Approximate values from a learned model for known or invented materials (not first-principles results).

Crystal, Symmetry, System, Theory, Remark, Result
YGa2 on Cd2SeTe(110), -, -, ML-r2SCAN with HSE06 band edges, this method failed a lab check, n-type barrier height -0.30 eV
V3RhN, Pm-3m, (111) slab, ML-DFT (PBEsol), -, surface energy per unit area 2.77 J m-2
SrKP, P63/mmc, -, ML-r2SCAN and r2SCAN+rVV10, -, static dielectric constant ε0 20.0
Y2HgSe3, I4/mmm, -, ML-r2SCAN meta-GGA, -, shear modulus 22.2 GPa